Estimates for ideal, clean interfaces

Compound	Method	Work of separation [J/m²]
Fm-3m Ir(100) on P4/mmm Ba2Nb5O9(001)	ML-r2SCAN+rVV10	2.51
orthorhombic LaAsTe(001) on hexagonal silver cobalt oxide (0001)	ML-r2SCAN+rVV10	1.89